Rough figures, taken from calculations and perturbed at random

With approximate HSE06 hybrid DFT, we obtain for Ca_Hf-C_O in m-HfO2 (remark: the host may rearrange around Ca_Hf(0)) a pairing energy (neutral defects, positive if bound) of 4.84 eV. With approximate HSE06 hybrid DFT, we obtain for Hf on Y's site next to a vacancy of O in cubic Y2O3 (Ia-3) a (0/-) CTL above the VBM of 5.58 eV. With approximate r2SCAN meta-GGA, we obtain for C migration by the interstitial mechanism in HfSiO4 (I41/amd) (zircon-type, charge +4) a migration energy barrier along the [0 0 1] direction of 2.39 eV. With approximate HSE06 hybrid DFT, we obtain for V_O-V_O in α-quartz GeO2 a (0/-) CTL above the VBM of 5.08 eV. With approximate HSE06 hybrid DFT, we obtain for V_O-Cl_O in monoclinic ZrO2 a pairing energy (Cl_O[0] + V_O[0] → (Cl_O–V_O)[0], positive if bound) of 0.54 eV. With approximate HSE06 hybrid DFT, we obtain for Ca_Ga-Be_Ga in hexagonal GaN a pairing energy (Be_Ga[0] + Ca_Ga[0] → (Be_Ga–Ca_Ga)[0], positive if bound) of 1.31 eV. Calculations on Pt_Si-Bi_Si in Si-I with approximate HSE06 hybrid DFT yield a pairing energy (Bi_Si[+] + Pt_Si[0] → (Bi_Si–Pt_Si)[+], positive if bound) of 0.39 eV. With approximate HSE06 hybrid DFT, we obtain for C on Si's site next to Sc on Si's site in 4H-SiC (P63mc) a pairing energy (neutral defects, positive if bound) of 0.66 eV. With approximate r2SCAN meta-GGA, we obtain for vacancy-assisted diffusion of substitutional Ru on Ti sites in TiC (#225) (rock-salt) (remark: The search reached its limit of time before it had tried every likely hop, so a lower path is likelier than usual; The C atoms round a vacancy of Ti can bond to each other in many ways, of which a search meets only some) a migration energy (E_m) for three-dimensional transport of 5.85 eV. With approximate HSE06 hybrid DFT, we obtain for F on O's site next to S on O's site in β-Ga2O3 (C2/m) a pairing energy (F_O[+] + S_O[2+] → (F_O–S_O)[3+], positive if bound) of -0.46 eV. Calculations on V_Ge-N_Ge in diamond-cubic Ge with approximate HSE06 hybrid DFT yield a (2-/3-) CTL above the VBM of 0.74 eV. Calculations on P_Si-B_Si in Si2N2O (#36) with approximate HSE06 hybrid DFT yield a (0/2-) CTL above the VBM of 5.18 eV. With approximate HSE06 hybrid DFT, we obtain for La on Ca's site next to interstitial F in CaF2 (Fm-3m) a pairing energy (La_Ca[+] + F_i[-] → (La_Ca–F_i)[0], positive if bound) of 1.08 eV. Calculations on O on N's site next to Zr on Al's site in wurtzite AlN (P63mc) with approximate HSE06 hybrid DFT yield a pairing energy (E_F at the CBM, positive if bound) of 1.16 eV. With approximate HSE06 hybrid DFT, we obtain for F on O's site next to interstitial H in ZrSiO4 (I41/amd) a pairing energy (neutral defects, positive if bound) of 3.35 eV. With approximate HSE06 hybrid DFT, we obtain for V_Zn-V_Zn in sphalerite ZnTe (remark: v_Zn–v_Zn can rearrange into a lower defect) a pairing energy (V_Zn[2-] + V_Zn[-] → (V_Zn–V_Zn)[3-], positive if bound) of -0.25 eV.